These calculated values have been blurred a little, so none is exact

We ran approximate DFT-r2SCAN on H_i migration in rhombohedral yttrium oxide fluoride (R-3m) (charge state -1) and found that its three-dimensional migration energy is 0.75 eV.

We ran approximate DFT-HSE06 on diffusion of the Cl_O-V_O complex in tetragonal tin(II) oxide (P4/nmm) (charge state +3) (remark: The lowest form's or the saddle's largest moves, in the smaller cell and then in HSE06, add up to over 0.8 Å, so HSE06's value is less sure) and found that its (0 0 1) in-plane migration barrier is 0.41 eV.

We ran approximate DFT-r2SCAN on Pd_i migration in corundum aluminium oxide (R-3c) (charge state 0) and found that its (0 0 1) in-plane migration barrier is 1.75 eV.

We ran approximate DFT-HSE06 on As_i migration in bulk 2H-molybdenum(IV) sulfide (P63/mmc) (charge state 0, unpaired electrons: 1) (remark: r2SCAN's barrier changed by -0.16 eV from the smaller supercell to the larger, so it may not be converged in the cell's size; By r2SCAN's final energies the form with 3 unpaired electrons is 0.04 eV lower, but its own barrier failed a test) and found that its (0 0 1) in-plane migration barrier is 0.1 eV.